Estimates, from a fitted model

For each compound: ML-estimated dielectric constant ε_∞; ML-estimated bandgap [electron volts]
Y3Ag0.82Sn0.5Ge0.5Se7 7.3, 1.72
NaCCl5 2.70, 5.48
Sr$_2$N$_2$O$_5$ 2.73, 3.30
Bi$_{0.45}$O$_4$VY$_{0.55}$ (space group I4$_1$/amd) 4.66, 2.71
Fe$_3$Zr$_3$P$_2$O$_{14}$ 3.50, 2.91
Li$_{0.92}$Ag$_{0.08}$I 3.61, 5.02
Na3CdI5 3.42, 3.86
BaAs 7.5, 0.71
MoHf$_2$Sr$_3$O$_9$ 4.39, 1.42
Be$_2$SrSb$_2$ 10.5, 0.75
In$_2$MnMgS$_5$ 6.1, 2.07
Au$_3$LiSrS$_6$ 7.7, 1.48
Ti$_4$CaBa$_3$O$_{12}$ (space group Im-3) 5.4, 3.32
antimony(V) sulfide (space group C2/c) 8.8, 1.88
ZnRb$_3$Cl$_5$ 2.46, 6.38
AsCrOSr 9.4, 0.61
S$_{0.9}$Pt$_{0.1}$ 6.4, 1.68
NiBa$_2$Ge$_2$O$_7$ 3.06, 4.14
Hg$_3$KI$_7$ 5.0, 2.49
Sn2Sc2Te4Se 16.4, 0.42
Bi$_{0.05}$As$_{0.95}$F$_5$ 1.85, 5.97
LaFe$_3$Rh$_4$O$_{12}$ 8.2, 1.10
LuHgI2Br3 4.14, 3.08
Y0.16Si0.84O1.9 2.57, 7.70
Cd0.9Fe0.1O 5.0, 2.28
Sc$_4$AlNaS$_8$ 5.9, 2.50
MgH$_3$Br$_5$ 3.07, 6.21
FePS$_4$ 6.4, 1.70
ScBaPO$_5$ 3.23, 5.61
Dy2CuO4 5.8, 1.60
Sr0.0256Al0.6144In0.13Ga0.23N 4.57, 4.07
copper zirconate 4.43, 2.67